Estimates from a network trained on simulations for real and hypothetical materials

| Compound | Symmetry | Method | n-type DOS effective mass [m₀] |
|---|---|---|---|
| LaMg2CuTeSe3 | C2221, orthorhombic | ML-r2SCAN+rVV10 | 0.72 |
| C6H16Zn2Br4N2 | P21/c, monoclinic | ML-r2SCAN+rVV10 | 0.92 |